Approximate values from a learned model for materials that may not exist (not calculations).

Calculations on a-AlMgO$_{x}$ (Al:Mg = 93:7) with ML-r2SCAN+rVV10 (remark: a learned potential made the glass) yield a formation energy per atom of -3.21 eV atom⁻¹. With ML-r2SCAN+rVV10 with HSE06 band edges, we obtain for Sc$_{5}$Ge$_{3}$(0001) (P6$_{3}$/mcm)/aluminum nitride (0001)A (P6$_{3}$mc), fit 2 (remark: this method failed a lab check) an n-SBH of 2.53 eV. Calculations on Sr on Ga's site in AgGaAl4S8 (F-43m) (in the growth that favours it most) with ML-r2SCAN with HSE06 band edges (remark: further charges may be stable) yield a formation energy for E$_{F}$ in the middle of the band gap of 2.41 eV. With ML-r2SCAN+rVV10, we obtain for bilayer CoTe (remark: this method failed a lab check) a work of separation of 0.368 J m⁻². With ML-r2SCAN+rVV10, we obtain for amorphous Ni57Ta43 oxide (remark: a learned potential made the glass) a formation energy per atom of -2.46 eV atom⁻¹. Calculations on amorphous Sb29Ge21Te50 with ML-r2SCAN+rVV10 (remark: a learned potential made the glass) yield a Young's modulus of elasticity of 24.4 GPa. With ML-r2SCAN+U+rVV10, we obtain for CsFeBr$_{4}$ (100) (Pnma) (from the bulk band edges) an IP of 6.83 eV. Calculations on La$_{2}$ZrTe$_{5}$ (Pnma) with ML-r2SCAN and r2SCAN+rVV10 yield a high-frequency dielectric constant of 12.8. With ML-DFT (r2SCAN), we obtain for Y$_{3}$CuO (Pm$\bar{3}$m) a ħω_p of 2.85 eV. Calculations on a-Na$_{0.56}$Sn$_{0.23}$In$_{0.21}$O$_{x}$ with ML-DFT (r2SCAN) (remark: a learned potential made the glass) yield an ε(0) of 11.6. With ML-r2SCAN+rVV10, we obtain for Sr$_{2}$Ti$_{6}$P$_{3}$CO$_{4}$ (F$\bar{4}$3m) an estimated energy gap of 0.00 eV. Calculations on As on P's site in Ni2Ag2P2S3O3 (Ibam) with ML-r2SCAN with HSE06 band edges (remark: further charges may be stable) yield an E(+/0) - E$_{VBM}$ of 0.25 eV.